Estimated by a model fitted to DFT

Compound	Functional	Remark	Interfacial work of separation [J/m2]
Ir(111) deposited on rhombohedral oxyfluoride-structured YOF(0001)	ML-predicted r2SCAN+rVV10	this method failed a lab check: a work of adhesion's change between two substrates	0.52
Ta(110) on Ga2O3(0001) (corundum structure)	ML-predicted r2SCAN+rVV10	this method failed a lab check: a work of adhesion's change between two substrates	1.93
cubic Ir(100)/cubic CaO(100)	ML-predicted r2SCAN+rVV10	this method failed a lab check: work of separation	1.19
Ir(111) deposited on molybdenum disilicide-structured MoSi2(001)	ML-predicted r2SCAN+rVV10	this method has passed no lab check, and failed one on pairs that react	4.83
orthorhombic Ta3S2(010)/monoclinic Pd7Se2(10-1)	ML-predicted r2SCAN+rVV10	-	1.11
rhombohedral BiAlO3(11-20)/cubic SrTiO3(110)	ML-predicted r2SCAN+rVV10	-	2.99
FeB-type TiB(001)/kesterite-type Cu2ZnGeTe4(001)	ML-predicted r2SCAN+rVV10	this method failed a lab check: work of separation	2.83
cubic SrMg(100)/FeSi-type PdGa(110)	ML-predicted r2SCAN+rVV10	-	2.67
B3 BeTe(111)B/cubic GaAs(111)B	ML-predicted r2SCAN+rVV10	-	1.05
D0a Cu3Al(100)/bcc Cs(110)	ML-predicted r2SCAN+rVV10	-	0.97
trigonal Ni2In3(0001)/cubic BN(110)	ML-predicted r2SCAN+rVV10	this method failed a lab check: work of separation	0.86
cubic TaN(100)/trigonal SrMg2N2(10-11)	ML-predicted r2SCAN+rVV10	this method failed a lab check: work of separation	1.43
R-3m Sr2NI(10-11) on P-3m1 HfS2(0001)	ML-predicted r2SCAN+rVV10	-	0.26
rhombohedral KPrTe2(10-14)/orthorhombic Si2N2O(010)	ML-predicted r2SCAN+rVV10	-	1.5
monoclinic SrBiO3(10-1)/body-centered cubic Ag3PO4(110)	ML-predicted r2SCAN+rVV10	-	0.99
Im-3m K(100) on P4/mmm BaNb7O9(001)	ML-predicted r2SCAN+rVV10	-	0.97
hexagonal WN(0001)/cubic SrTe(100)	ML-predicted r2SCAN+rVV10	this method failed a lab check: work of separation	1.66
cubic Laves phase ZrW2(110)/cubic ScB12(110)	ML-predicted r2SCAN+rVV10	-	6.69
P4/mbm Nb3B2(100) on I41/amd YSi2(103)	ML-predicted r2SCAN+rVV10	-	3.33
Imma SiB3(010) on P6222 CrSi2(10-10)	ML-predicted r2SCAN+rVV10	-	3.08
Pt3Sn(111) deposited on wurtzite-structured GaN(11−20)	ML-predicted r2SCAN+rVV10	this method failed its lab check	2.1
Fm-3m GeTe(100) on P63/mmc WSe2(0001)	ML-predicted r2SCAN+rVV10	-	0.34
cubic NbN(100)/orthorhombic YGe3(010)	ML-predicted r2SCAN+rVV10	-	1.97
rhombohedral RbSmSe2(10-14)/spinel Ag2MoO4(110)	ML-predicted r2SCAN+rVV10	-	1.01